Approximate values: calculated results with some random noise added.

Note on a tetragonal MgAs4(100)/tetragonal CdZnTe2(100) [zincblende (110)] stack: valence offset (film less substrate) with approximate r2SCAN+rVV10 with HSE06 band edges is about -1.0 eV.
Property: binding energy (positive if they attract) (between neutral defects); system: substitutional Al on the Hf site next to substitutional Al on the Hf site in hafnium(IV) oxide (Pca21) (remark: the host may rearrange around Al_Hf–Al_Hf(0)); approximate HSE value: 1.6 eV.
Approximate r²SCAN | In replacing Ge or Si at the interface between Si0.75Ge0.25 and the Si(001) substrate (1.69×10¹⁴ atoms/cm²) (remark: the alloy is an ordered stand-in) | segregation energy (from the interior of Si0.75Ge0.25) | about 0.1 eV
Here the migration barrier (in all three dimensions) for Si_i diffusion in bixbyite yttrium sesquioxide (neutral charge state) is given by approximate HSE as about 1.42 eV.
For a system consisting of substitutional B on the Ga or In site at the In0.5Ga0.5P/GaAs(001) heterointerface (1.56×10¹⁴ atoms/cm²), the approximate HSE segregation energy (from the interior of In0.5Ga0.5P) is about -0.2 eV.
Our approximate HSE estimate of the segregation energy (from the interior of Ge) for interstitial Li at the GaAs/Ge(110) interface (1.46×10¹⁴ atoms/cm²) is 0.04 eV.
